Estimates from a network trained on simulations (not calculations).

When Ir4Pd4Ni (space group I4/mmm) is calculated with ML-r²SCAN, the C33 is 353 GPa.
When Cu2ScSiSe4 (space group Cm) is calculated with ML-r²SCAN, the C33 is 87 GPa.